| crystal | symmetry | theory | remark | result |
|---|---|---|---|---|
| a-ScO₁.₀₉N₀.₂₇ on top of 1L-MoS₂ | - | ML-r2SCAN with hybrid band edges | a learned potential made the glass; this method failed a lab check | electron barrier 2.5 eV |
| Sb(0001) on top of HfSiO₄(100) | - | ML-r2SCAN+rVV10 with HSE06 band edges | - | electron barrier 2.7 eV |
| Sc3FeC4 on AlN(000-1) | - | ML-r²SCAN | - | interface energy 1.7 J/m² |
| HoRh₆Ge₄ | P6̄m2, No. 187 | ML-r²SCAN | - | formation energy -0.8 eV per atom |
| amorphous Al₀.₈₉Te₀.₁₁Ox | - | ML-r2SCAN with HSE06's shift | a learned potential made the glass; this method failed a lab check | predicted Tauc gap 4.6 eV |
| PaTa₂Mn₆O₂₄ | P2₁2₁2₁, No. 19 | ML-HSE | - | electronic permittivity 4.2 |
| interface of GaAs₀.₂₅Sb₀.₇₅ with GaAs₀.₀₆₂₅Sb₀.₉₃₇₅, strained to GaSb (001) | - | ML-HSE06 + spin-orbit coupling | this method failed a lab check | hole barrier from the first layer into the second 0.0 eV |
| Sc₈Ti₉ReB₃₆(011̄2) slab | R3̄m, No. 166 | ML-GGA-PBEsol | - | work function 4.2 eV |
| Ga4Sb3As | C2 | ML-r2SCAN+rVV10 | - | shear modulus 37 GPa |
| CuAu(101) on top of PbWO₄(101) | - | ML-r2SCAN+rVV10 with HSE06 band edges | - | electron barrier 2.2 eV |
| TiPt8 on Ge(110) | - | ML-r²SCAN | - | interface energy -0.4 J/m² |
| Nd₂Ag₂Se₃O | Cmcm, No. 63 | ML-r²SCAN | 4f levels left out | predicted band gap 1.5 eV |